{"compound": "triclinic C2H6MnO6P2", "space_group": "P-1", "method": "ML-r²SCAN+rVV10", "energy of formation [eV per atom]": -1.3}
{"compound": "hexagonal ZrTa3N", "space_group": "P6_322", "method": "ML-r2SCAN", "bulk modulus [GPa]": 215}
{"compound": "amorphous Si24Sn20Te56", "method": "ML-r²SCAN+rVV10", "remark": "a learned potential made the glass", "Young's modulus [GPa]": 22}
{"compound": "orthorhombic Ba5AlAu2O", "space_group": "Fmm2", "method": "ML-HSE06", "estimated band gap [eV]": 0.0}
{"compound": "monoclinic BaTlBiSe3", "space_group": "P2_1/m", "method": "ML-HSE06", "estimated band gap [eV]": 1.5}
{"compound": "amorphous Sb33Si28Te39", "method": "ML-r²SCAN+rVV10", "remark": "a learned potential made the glass", "formation energy [eV/atom]": 0.1}
{"compound": "triclinic Zn3V2O8", "space_group": "P-1", "system": "at T = 300 K", "method": "ML-r²SCAN+rVV10", "isotopically pure lattice thermal conductivity [W/(m K)]": 2.3}
{"compound": "triclinic NaZnAl3Sb4", "space_group": "P-1", "method": "ML-HSE06", "estimated band gap [eV]": 1.0}
{"compound": "GaSb0.375As0.625/Ga0.3125Al0.6875As heterostructure, (001) orientation, at the in-plane lattice constant of GaAs0.625Sb0.375", "method": "ML-HSE06 with spin–orbit coupling", "remark": "this method failed a lab check", "electron barrier from the first layer into the second [eV]": 0.3}
{"compound": "Ca2Cu(PO4)2", "space_group": "C2/m", "system": "(100) surface, from the bulk band edges", "method": "ML-HSE06", "ionization potential [eV]": 8.0}
{"compound": "orthorhombic LaInO3", "space_group": "Imma", "system": "Sn-for-In substitution (SnIn), in the growth regime where the defect forms most readily", "method": "ML-r²SCAN+rVV10 with HSE06 band edges", "remark": "further charges may be stable", "formation energy with Fermi level in mid gap [eV]": -0.7}
{"compound": "Rb3Ru3O11", "space_group": "Pn-3", "system": "(111) surface", "method": "ML-r2SCAN", "work function [eV]": 4.7}
{"compound": "tetragonal Sr2Zr15In5Ga18Si3", "space_group": "P-4m2", "method": "ML-r2SCAN", "energy of formation [eV per atom]": -0.6}
{"compound": "La0.5Bi0.5Al0.75Sc0.25O3/CaTiO3 on SrZr0.25Ti0.75O3(001)", "method": "an ML model of a dielectric-dependent hybrid with spin–orbit coupling", "remark": "this method failed a lab check", "hole barrier from the first layer into the second [eV]": 0.2}
{"compound": "tetragonal MgCu2As2(001) slab", "space_group": "I4/mmm", "method": "ML-r2SCAN", "surface energy [J/m²]": 0.4}
{"compound": "LaSc0.25In0.75O3/SrTiO3 on NdScO3(001)", "method": "an ML model of a dielectric-dependent hybrid with spin–orbit coupling", "remark": "this method failed a lab check", "electron barrier from the first layer into the second [eV]": -2.0}
{"compound": "Co90Cu4Si6 glass", "method": "ML-r2SCAN", "remark": "a learned potential made the glass", "density [g/cm³]": 8.6}
{"compound": "monoclinic Sn3PbW8O24", "space_group": "C2/c", "system": "Sn/W site exchange, charge: 0", "method": "ML-r2SCAN", "energy to exchange two nearby atoms [eV]": 3.6}
{"compound": "trigonal Sm2In2Si2WO12", "space_group": "P3", "method": "ML-r2SCAN", "electronic permittivity": 4.1}
{"compound": "PbZr0.25Ti0.75O3/Y0.5Bi0.5ScO3 on BaTiO3(001)", "method": "an ML model of a dielectric-dependent hybrid with spin–orbit coupling", "remark": "this method failed a lab check", "hole barrier from the first layer into the second [eV]": 0.0}
{"compound": "trigonal InBiSeO6", "space_group": "P321", "method": "ML-r²SCAN+rVV10", "bulk modulus [GPa]": 151}
{"compound": "orthorhombic Nd3TeSBr5", "space_group": "Pnma", "method": "ML-r²SCAN+rVV10", "mean electron mass [electron masses]": 1.2}
{"compound": "amorphous As16S76Te8", "method": "ML-r²SCAN+rVV10", "remark": "a learned potential made the glass", "Young's modulus [GPa]": 12}
{"compound": "tin disulfide (0001)/rubidium sulfide (111) heterojunction", "method": "ML-r²SCAN+rVV10 with HSE06 band edges", "valence offset (film less substrate) [eV]": -1.5}